According to ML-r2SCAN+rVV10, SiPS3 (R-3) (at a temperature of 300 K) has a median τ of heat-carrying phonons of 13.7 ps. At the ML-r²SCAN level, GdF3 (gadolinium fluoride) (P6_3/m) (at a temperature of 300 K) shows a median τ of heat-carrying phonons of 9.8 ps. According to ML-r2SCAN+rVV10, BaSrZnSb2 (barium strontium zinc antimonide) (Cmc2_1) (at a temperature of 300 K) has a median τ of heat-carrying phonons of 7.9 ps. At the ML-r2SCAN+U level, Zn2MnO4 (zinc manganese oxide) (P4_122) (at a temperature of 300 K) shows a median τ of heat-carrying phonons of 41.3 ps. At the ML-r2SCAN+rVV10 level, WS2F2 (P-1) (at a temperature of 300 K) shows a median τ of heat-carrying phonons of 18.8 ps. At the ML-r2SCAN+rVV10 level, LaPSe2S2 (P-1) (at a temperature of 300 K) shows a median τ of heat-carrying phonons of 13.9 ps. According to ML-r2SCAN+rVV10, Rb3CeY2S6 (rubidium cerium yttrium sulfide) (P2/c) (at a temperature of 300 K) has a median τ of heat-carrying phonons of 11.6 ps. According to ML-r²SCAN, CuCaF4 (P-1) (at 300 K) has a median τ of heat-carrying phonons of 3.59 ps. At the ML-r²SCAN level, Ag2Al2Se3S (C2) (at a temperature of 300 K) shows a median τ of heat-carrying phonons of 3.78 ps. According to ML-r²SCAN, Li2SO4 (R-3) (at 300 K) has a median τ of heat-carrying phonons of 11.8 ps. According to ML-r2SCAN+rVV10, LaAsS4 (I41/acd) (at 300 K) has a median τ of heat-carrying phonons of 24.6 ps. According to ML-r2SCAN+rVV10, AcAgSe2 (actinium silver selenide) (P2_1/c) (at a temperature of 300 K) has a median τ of heat-carrying phonons of 10.9 ps. At the ML-r²SCAN level, AcIn3Sc4O12 (Im-3) (at 300 K) shows a median τ of heat-carrying phonons of 15.6 ps. At the ML-r²SCAN level, Li6Sr3Nb2O11 (lithium strontium niobium oxide) (Pmma) (at a temperature of 300 K) shows a median τ of heat-carrying phonons of 6.3 ps. At the ML-r2SCAN+U level, KMnV2O7 (potassium manganese vanadium oxide) (P2_1/c) (at a temperature of 300 K) shows a median τ of heat-carrying phonons of 2.82 ps. At the ML-r²SCAN level, CsCr3(SeO3)2F6 (P63mc) (at 300 K) shows a median τ of heat-carrying phonons of 4.8 ps. At the ML-r²SCAN level, Y2SeO6 (P2_1/c) (at a temperature of 300 K) shows a median τ of heat-carrying phonons of 8.3 ps. At the ML-r²SCAN level, Al35O3N33 (P3m1) (at a temperature of 300 K) shows a median τ of heat-carrying phonons of 38.8 ps. At the ML-r²SCAN level, NaTiO4 (sodium titanium oxide) (P2/c) (at a temperature of 300 K) shows a median τ of heat-carrying phonons of 2.61 ps. According to ML-r²SCAN, MgZn2O3 (P-3m1) (at 300 K) has a median τ of heat-carrying phonons of 4.9 ps. At the ML-r²SCAN level, La2CuSbTe5 (Pnma) (at a temperature of 300 K) shows a median τ of heat-carrying phonons of 6.4 ps. According to ML-r2SCAN+U, K3PaU2O9 (potassium protactinium uranium oxide) (P-3m1) (at a temperature of 300 K) has a median τ of heat-carrying phonons of 3.78 ps. According to ML-r2SCAN+rVV10, CdZnHfS4 (cadmium zinc hafnium sulfide) (Imma) (at a temperature of 300 K) has a median τ of heat-carrying phonons of 34.5 ps. According to ML-r²SCAN, Sr2CaB6O12 (R-3c) (at 300 K) has a median τ of heat-carrying phonons of 4.07 ps.